Rough figures, taken from calculations and perturbed at random

## CaF2 (Fm-3m), migration of interstitial Cu, fluorite-type, charge +2, unpaired electrons: 1
approximate r2SCAN results
rate-limiting migration barrier (in all three dimensions): 1.95 eV

## ZrO2 (P21/c), Al atom at an interstitial site in charge state +3, monoclinic
approximate r2SCAN results
rate-limiting migration barrier (within the (1 0 0) plane): 2.07 eV

## InP (F-43m), interstitial tin diffusion, zinc-blende, charge 0
approximate r2SCAN results
migration enthalpy (in all three dimensions): 0.8 eV

## La2O3, Ti_i carrying total charge +4, hexagonal
approximate r2SCAN results
remark: The lowest form's or the saddle's largest moves, in the smaller cell and then in HSE06, add up to over 0.8 Å, so HSE06's value is less sure
migration enthalpy (within the (0 0 1) plane): 1.31 eV